Estimates, from a fitted model

For each compound: ML-estimated Poisson ratio; ML-estimated formation enthalpy [eV/at.]
BaZr3SiNiGe3 = 0.24 -0.83
Ba0.66K0.34Fe2As2 = 0.25 -0.54
ScCo2Ge = 0.27 -0.61
Zr2Ti3In3N2 = 0.26 -1.00
Ge2Zr3C2N3 = 0.26 -0.97
TbN2 = 0.26 -1.11
Hf0.4Zr0.6In0.33N0.58 = 0.25 -1.36
ErNi0.96Sb0.8Bi0.2 = 0.24 -0.91
LaHo2NbS7 = 0.27 -1.97
Ti6AlSiS4 = 0.25 -1.27
Ba0.92Pd4Sb9.5Sn2.5 [Im-3] = 0.31 -0.43
Ca0.99Hg0.01 = 0.30 -0.04
Ho2Se3 = 0.28 -2.10
BeSiTe3 = 0.24 -0.31
Tb4InSbS9 = 0.29 -1.71
Sc6SnS5 = 0.25 -1.91
Ca8Bi4O3N5 = 0.25 -1.43
NiGeO3 [Pm-3m] = 0.28 -1.69
Hf3N3.6O0.4 = 0.28 -2.03
Nb2Ge0.68As0.32C = 0.27 -0.66
CsAsS6 = 0.27 -0.46
Ti3Si0.39Ge0.61C2 = 0.20 -0.90